Output of a DFT surrogate for possibly hypothetical materials

[ML-r2SCAN] Sc2VIr4Ge3 (P-4m2): largest spin moment within a sphere = 0.9 μB
[ML-r2SCAN+U] GaMnF₄ (No. 15): largest spin moment within a sphere = 4.1 μB
[ML-r2SCAN] AgFeZrS₄ (No. 8): largest spin moment within a sphere = 3.2 μB
[ML-r2SCAN] Sr₂CrAg₉ (No. 123): largest spin moment within a sphere = 4.0 μB